Calculated results with some random noise added

[approximate HSE06] AlAs, Mn interstitial migration, charge state +2, unpaired electrons: 5: Em (3D) = 0.94 eV